Estimated by a model fitted to DFT

We ran ML-r²SCAN+rVV10 on LaCuO$_3$ (01$\bar{1}$2) grown on Zr$_5$Te$_4$ (110) and found that its work of separation is 4.72 J/m².

When GaAs (110) grown on ScAuSn (110) is calculated with ML-r²SCAN+rVV10, the work of separation is 1.39 J/m².

When TmMg (100) grown on ThGe (100) is calculated with ML-r²SCAN+rVV10, the work of separation is 2.13 J/m².

When Ba$_2$ZrO$_4$ (001) grown on YF$_3$ (010) is calculated with ML-r²SCAN+rVV10, the work of separation is 0.41 J/m².